# Predictions of a model fitted to DFT

ML-r2SCAN with HSE06 band edges run on H-terminated diamond (100) contacted by CuAl (remark: this method failed a lab check) finished: n-type SBH = 4.91 eV
ML-r2SCAN with HSE06 band edges run on TiRe on GaN(10-10) (remark: this method failed a lab check) finished: n-type SBH = 0.65 eV
ML-r2SCAN with HSE06 band edges run on Ge (100) contacted by ZrGe (remark: this method failed a lab check) finished: n-type SBH = 0.52 eV
ML-r2SCAN with HSE06 band edges run on H-terminated diamond (100) contacted by ErSb (remark: this method failed a lab check; 4f levels left out) finished: n-type SBH = 4.14 eV